Surrogate-model predictions

P4/mmm NbRu(111) with a P6/mmm NbAu2(11-20) overlayer
functional: surrogate r²SCAN+rVV10
ideal work of separation: 4.3 J/m²

Pm-3m LaAlO3(110) on Fddd RuAl2(111)
functional: surrogate r²SCAN+rVV10
ideal work of separation: 1.4 J/m²

I4/mcm Zr2Ni(110) with a Fm-3m CoSi2(110) overlayer
functional: surrogate r²SCAN+rVV10
ideal work of separation: 4.1 J/m²

Fm-3m Pt(110) on Fm-3m Pd(110)
functional: surrogate r²SCAN+rVV10
ideal work of separation: 4.8 J/m²

P-6m2 MoP(10-10) on P63/mmc WS2(0001)
functional: surrogate r²SCAN+rVV10
remark: this method failed a lab check: work of separation
ideal work of separation: 0.3 J/m²

R3m GeTe(11-20) with a Pnma SrGd2O4(001) overlayer
functional: surrogate r²SCAN+rVV10
ideal work of separation: 0.6 J/m²

R-3m RbErS2(0001) with a R-3m Y2C(0001) overlayer
functional: surrogate r²SCAN+rVV10
remark: this method failed a lab check: work of separation
ideal work of separation: 0.2 J/m²

F-43m BAs(110) with a Pnma TiSi(210) overlayer
functional: surrogate r²SCAN+rVV10
remark: this method failed a lab check: work of separation
ideal work of separation: 1.9 J/m²